{"formula": "ScBi3Te3Se3", "sg": "Cm", "xc": "ML-HSE06 with spin-orbit coupling", "predicted band gap [eV]": 0.65}
{"formula": "NaRaScSi2O7", "sg": "R3", "xc": "ML-PBE0", "predicted band gap [eV]": 6.82}
{"formula": "Cd6Sb5As12", "sg": "I-43m", "xc": "ML-DFT-HSE06", "predicted band gap [eV]": 0.00}
{"formula": "Ni5Ge4", "sg": "I4/mmm", "xc": "ML-DFT-HSE06", "predicted band gap [eV]": 0.00}
{"formula": "Ag2Al2TeSe3", "sg": "C2", "xc": "ML-DFT-HSE06", "predicted band gap [eV]": 2.20}
{"formula": "Li2WO4·H2O", "sg": "Ama2", "xc": "ML-DD-r²SCANH with spin-orbit coupling", "predicted band gap [eV]": 9.31}
{"formula": "Sn2Nb2S6", "sg": "R-3", "xc": "ML-DFT-HSE06", "predicted band gap [eV]": 0.00}
{"formula": "Yb3MgAlAg3TeP5", "sg": "P-1", "xc": "ML-DFT-HSE06", "predicted band gap [eV]": 0.19}
{"formula": "Y2Ni6As3Pd3Au2", "sg": "C2/m", "xc": "ML-DFT-HSE06", "predicted band gap [eV]": 0.00}
{"formula": "Se24H16Ti3N4O9", "sg": "C2", "xc": "ML-DFT-HSE06", "predicted band gap [eV]": 1.96}
{"formula": "BePdGa", "sg": "F-43m", "xc": "ML-DFT-HSE06", "predicted band gap [eV]": 0.00}
{"formula": "ordered Sn0.75Ge0.25Te", "sg": "Pm-3m", "xc": "ML-DFT-HSE06", "predicted band gap [eV]": 0.00}
{"formula": "Zr3Pt3As4", "sg": "I-43d", "xc": "an ML model of an optimally tuned hybrid with spin-orbit coupling", "predicted band gap [eV]": 1.00}
{"formula": "(NO)F·4HF", "sg": "Cc", "xc": "ML-DFT-HSE06", "predicted band gap [eV]": 5.68}
{"formula": "NaSm2IrO6", "sg": "P43", "xc": "ML-DFT-HSE06", "remark": "4f levels left out", "predicted band gap [eV]": 1.68}
{"formula": "SrGa2As2", "sg": "P63/mmc", "xc": "ML-DFT-HSE06", "predicted band gap [eV]": 0.34}
{"formula": "BaSr2SnPb2", "sg": "R3", "xc": "ML-DFT-HSE06", "predicted band gap [eV]": 0.38}
{"formula": "CaCd5Si6P12", "sg": "Pc", "xc": "ML-HSEsol", "predicted band gap [eV]": 2.01}
{"formula": "Y15Ti2Bi3Sb", "sg": "Amm2", "xc": "ML-DFT-HSE06", "predicted band gap [eV]": 0.00}
{"formula": "Sc7InSe8F8", "sg": "P21/m", "xc": "ML-DFT-HSE06", "predicted band gap [eV]": 1.85}
{"formula": "AgIrF4", "sg": "P21/c", "xc": "ML-DFT-HSE06", "predicted band gap [eV]": 2.61}
{"formula": "Rh5InAs2", "sg": "Pbam", "xc": "ML-DFT-HSE06", "predicted band gap [eV]": 0.00}
{"formula": "SrMg2F6", "sg": "P-31m", "xc": "ML-DD-r²SCANH with spin-orbit coupling", "predicted band gap [eV]": 11.26}
{"formula": "ZrRuO4", "sg": "I41md", "xc": "ML-DFT-HSE06", "predicted band gap [eV]": 1.65}
{"formula": "CeSI", "sg": "Pbca", "xc": "ML-DFT-HSE06", "predicted band gap [eV]": 3.21}
{"formula": "MoO(As2O7)", "sg": "Pnma", "xc": "ML-DFT-HSE06", "predicted band gap [eV]": 3.82}
{"formula": "TiPdAsO4", "sg": "P-1", "xc": "ML-DD-r²SCANH with spin-orbit coupling", "predicted band gap [eV]": 1.79}
{"formula": "K3Cr2Cl9", "sg": "P63/mmc", "xc": "ML-DFT-HSE06", "predicted band gap [eV]": 3.89}
{"formula": "TaIn3Ga2O10", "sg": "I41/amd", "xc": "an ML model of an optimally tuned hybrid", "predicted band gap [eV]": 4.10}
{"formula": "CsSH", "sg": "R3m", "xc": "ML-HSE06+D3", "predicted band gap [eV]": 4.38}
{"formula": "KRaBr3", "sg": "Pnma", "xc": "ML-DFT-HSE06", "predicted band gap [eV]": 5.49}
{"formula": "Ni5PbSb2", "sg": "I4/mmm", "xc": "ML-DFT-HSE06", "predicted band gap [eV]": 0.00}